Machine-learning estimates, not calculations

* PtGe (001)/trigonal GeO2 (10-10): ML-predicted r²SCAN+rVV10 (remark: this method failed a lab check: work of separation) work of interfacial separation 2.07 J/m^2
* ThP (100)/MgSe2 (100): ML-predicted r²SCAN+rVV10 (remark: this method failed a lab check: work of separation) work of interfacial separation 1.13 J/m^2
* I4/mcm Mo5Si3(110) on Pm-3m YPt3(110): ML-predicted r²SCAN+rVV10 work of interfacial separation 4.47 J/m^2
* Tm (10-10)/Mo2N (100): ML-predicted r²SCAN+rVV10 work of interfacial separation 3.37 J/m^2